Rough figures, taken from calculations and perturbed at random

{"formula": "polar orthorhombic HfO2", "sg": "Pca21", "case": "vacancy of Hf next to a vacancy of O", "xc": "approximate HSE06", "remark": "v_Hf–v_O(-4) may not be converged", "transition level for -3/-4 relative to the VBM [eV]": 5.53}